Estimates, from a fitted model

For each compound: ML-estimated point of fusion [K]; ML-estimated characteristic Debye temperature [K]; ML-estimated heat of formation [eV/atom]; ML-estimated hardness [GPa]
BiMg13 | 828 310 -0.08 1.4
CsCaPb2F11 | 784 190 -2.62 1.5
Mn2S7 | 923 320 -0.53 3.4
AgSb3S3I4 | 645 140 -0.29 0.66
Ni2C | 1393 450 0.07 7.2
CsGaSbCl9 | 467 140 -1.31 1.0
LuFe | 1521 260 -0.11 3.2
Ni3Ru | 1600 450 0.05 1.6
Sc2Ag | 1338 290 -0.24 2.2
PbBr4 | 394 100 -0.56 0.42
YLu3Zn3 | 1269 230 -0.39 2.4
HgSn2I5 (space group I4/mcm) | 553 110 -0.47 0.49
Au17Sn4 | 892 140 -0.04 1.9
Rb3EuCl6 | 979 150 -2.35 0.9
KHfCuSe3 | 1309 190 -1.25 1.8
ClBr (space group Cmc21) | 215 130 -0.11 0.45